{"compound": "Sr32O31", "space_group": "P2/m", "method": "ML-r2SCAN meta-GGA", "net moment [μB/atom]": 0.000}